TiHf₃N₂ (202̄1) surface (space group P3̄m1) by ML-DFT (r2SCAN) -> work function 3.6 eV